# Predictions of a model fitted to DFT for known or invented materials

Task: estimate the ML-DFT-r2SCAN result for monoclinic TmMgScPdAu (P2$_{1}$/m).
Answer: shear modulus G 25 GPa

Task: estimate the ML-r²SCAN with hybrid band edges result for amorphous ScLuO$_{3}$ in contact with 4H-SiC (remark: a learned potential made the glass; this method failed a lab check).
Answer: conduction-edge offset (ScLuO$_{3}$ relative to 4H-SiC) 0.4 eV

Task: estimate the ML-r²SCAN+rVV10 with HSE06 band edges result for the point defect N$_{S}$ in cubic ordered CdTe$_{0.25}$S$_{0.75}$ (P$\bar{4}$3m) (growth conditions giving the lowest defect formation energy) (remark: further charges may be stable).
Answer: formation energy ΔE$_{f}$ with the Fermi level at the center of the bandgap 2.9 eV

Task: estimate the ML-r²SCAN with HSE06 band edges result for Ge on Se's site in Cu2HgSiSe2S2 (Fmm2) (in the growth that favours it most) (remark: further charges may be stable).
Answer: formation energy ΔE$_{f}$ with the Fermi level at the center of the bandgap 1.6 eV

Q: What does ML-DFT-HSE06 give for amorphous Al49Se37Y14 oxide (remark: a learned potential made the glass)?
A: The estimated band gap including tail states is 4.8 eV.

Q: What does ML-r²SCAN+rVV10 give for the OsB$_{2}$ (210)–Ag (001) interface (remark: this method failed a lab check)?
A: The reversible work per unit area to separate the interface into two free surfaces is 2.3 J/m^2.

Q: What does ML-DFT-r2SCAN give for Ni4Pd3Pt (I4/mmm)?
A: The formation energy per atom is 0.0 eV per atom.

Task: estimate the ML-r²SCAN+U result for Cr8HfMo7F48 (R-3).
Answer: shear modulus G 30 GPa

Q: What does ML-r²SCAN+U give for triclinic Na$_{2}$CePaCl$_{8}$ (P$\bar{1}$)?
A: The m$_{e}$* is 15 m_e.

Task: estimate the ML-r²SCAN+D4 result for hexagonal HfP$_{2}$Se$_{6}$ (P6$_{3}$).
Answer: shear modulus G 11 GPa

Task: estimate the ML-r²SCAN+rVV10 result for the (001) surface plane of tetragonal ordered ZnSe$_{0.5}$S$_{0.5}$ (P$\bar{4}$m2) (from the bulk band edges).
Answer: E$_{vac}$ − E$_{VBM}$ 5.7 eV

Task: estimate the ML-RPBE result for the (111) surface plane of orthorhombic Co$_{3}$Al$_{13}$ (Amm2).
Answer: S adsorption energy (RPBE) -1.9 eV